| compound | symmetry | case | functional | remark | result |
|---|---|---|---|---|---|
| LaZrCu2Ge2 | P-3m1, trigonal | - | ML-r2SCAN | - | hydrostatic bulk modulus 106 GPa |
| K3BaGe4 | Pnma | - | ML-r2SCAN | - | phonon free energy at 200 K -18.3 meV per atom |
| Ga(010) deposited on α-silicon nitride-type Si3N4(0001) | - | - | ML-r²SCAN+rVV10 | this method failed a lab check | min(W_sep, 2γ_metal) 1.52 J/m2 |
| Sr4Y2Cu5FeO14 | Cmmm, orthorhombic | - | ML-r²SCAN+U | - | AU 0.71 |
| Ba3Al2F12 | Pnnm, orthorhombic | As on the F site, in the growth limit that most favours this defect | ML-r²SCAN with HSE06 band edges | further charges may be stable | energy of formation for net charge -1 with the electron chemical potential at the VBM 7.98 eV |
| GePtF6 | R-3, rhombohedral | - | ML-r²SCAN+U | - | estimated V(dE_g/dV) -1.35 eV |
| MgRh2TeO6 | R3, rhombohedral | calculated at 300 K | ML-r²SCAN+U | - | κL 13.7 W m⁻¹ K⁻¹ |
| Li2Rh2US6 | C2/m, monoclinic | - | ML-r2SCAN | - | high-frequency edge of the phonon DOS 376 cm⁻¹ |
| Ni6SiPb | P4/mmm, tetragonal | - | ML-r2SCAN | - | C66 99.4 GPa |
| CsAgTiF6 | P312 | - | ML-r2SCAN | - | hole effective mass mh* in the (001) plane 37 m0 |
| ErPtZn | P-62m | - | ML-r2SCAN | - | C44 43.7 GPa |
| AgMgPdF6 | C2/c, monoclinic | - | ML-r2SCAN | - | average speed of sound 2.10 km/s |
| LaYMn9Al9Fe4 | P4/m, tetragonal | - | ML-r2SCAN | - | Curie–Weiss θ -41 K |
| K2BaBr4 | C2/m, monoclinic | - | ML-r²SCAN with spin–orbit coupling | - | magnitude of the valence-band spin splitting 0.00 meV |
| BeSiN2 | I-42d | - | ML-r2SCAN | - | hole effective mass mh* in the (001) plane 1.20 m0 |
| ZrAs2O7 | Pnnm, orthorhombic | - | ML-r2SCAN | - | estimated smallest valence-to-conduction band separation at the same k-point 4.46 eV |
| Sr3InSn2O9 | P-3m1, trigonal | - | ML-r2SCAN | - | cohesive energy (E_coh) 4.97 eV/atom |
| Ag(001) deposited on NbB(111) | - | - | ML-r²SCAN+rVV10 | this method failed a lab check | Young contact angle θY 23 deg |
| RbH29C28N6O9 | C222_1, orthorhombic | - | ML-r²SCAN+rVV10 shifted to the HSE06 gap | - | refractive index at a wavelength of 589 nm 1.80 |
| Rb4HfS4 | P4_2/nmc, tetragonal | - | ML-r2SCAN | - | r2SCAN band gap without spin-orbit coupling 3.56 eV |
| Cs2Mo4O13 | P-1 | - | ML-r2SCAN | - | phonon free energy at 600 K -76 meV per atom |
| Co4Ge3Ir2S16 | P-1, triclinic | calculated at 300 K | ML-r²SCAN+rVV10 | - | median vg (heat carriers) 2.83 km/s |
| ZnScInO4 | Imma, orthorhombic | - | ML-r2SCAN | - | VB1–VB2 splitting 0.002 eV |
| La2GaAgPd | P4/mmm, tetragonal | - | ML-r2SCAN | - | magnetic moment 0.001 μB per atom |